Output of a DFT surrogate (not calculations):

amorphous aluminum zirconium silicon titanium oxide (Al₀.₅₃Zr₀.₂₁Si₀.₁₉Ti₀.₀₇O₁.₇₃₅) by ML-DFT-r2SCAN (remark: a learned potential made the glass) → zero-frequency dielectric constant 10.6